Rough figures, taken from calculations and perturbed at random

## monoclinic HfO2, complex of a V_Hf vacancy and a Li_i interstitial
approximate HSE06 results
remark: the host may rearrange around v_Hf–Li_i(+1); the host may rearrange around v_Hf(0)
binding energy for v_Hf(0) + Li_i(+1) → v_Hf–Li_i(+1): 2.02 eV